ML-PBEsol gives Fe₂IrSi₂(010) (Pnnm) a work function of 4.89 eV. ML-r²SCAN+rVV10 with HSE06 band edges predicts that AlGaN₂ (100) [wurtzite (11-20)] on top of NaMgF₃ (010) has a valence offset (film less substrate) of 4.39 eV. ML-r²SCAN+rVV10 with HSE06 band edges gives Ir (001)/wurtzite-structured AlN (101̄0) an electron barrier of 3.44 eV. ML-r²SCAN+rVV10 predicts that the (001) surface of Te2As2SeI (P-1) has an ionization energy of 5.48 eV.